Surrogate-model predictions

P42/mnm IrO2(100) on Pm-3m TmAu(110) was studied in estimated r2SCAN+rVV10, where its work of separation equals 4.1 J m-2.
AgGaSe2(101) covered by MgPd(110) was studied in estimated r2SCAN+rVV10 (remark: this method failed a lab check: work of separation), where its work of separation equals 1.3 J m-2.
Within estimated r2SCAN+rVV10, Dy(10-11) covered by Ni2Ge(001) is found to have a work of separation of 3.7 J m-2.
Within estimated r2SCAN+rVV10, MoP(10-10) covered by MgB2(0001) is found to have a work of separation of 2.9 J m-2.
Within estimated r2SCAN+rVV10, Bi(01-12) covered by PtAl(110) is found to have a work of separation of 1.8 J m-2.
P4/nmm BiOCl(001) on P-3m1 Ho2O2Se(01-11) was studied in estimated r2SCAN+rVV10, where its work of separation equals 0.4 J m-2.
Within estimated r2SCAN+rVV10, CaAl4O7(100) covered by Ni(100) (remark: this method failed a lab check: work of separation) is found to have a work of separation of 1.1 J m-2.
P63/mcm Hf5Ge3(10-10) on P-421c Pd4Se(110) was studied in estimated r2SCAN+rVV10, where its work of separation equals 4.8 J m-2.